Machine-learning estimates, not calculations

estimated r2SCAN+rVV10 gives Pb(111) on a Ta-terminated ε-TaN-type TaN(0001) substrate (remark: this method has passed no lab check, and failed one on pairs that react) an ideal work of separation (W$_{sep}$) of 3.3 J m-2.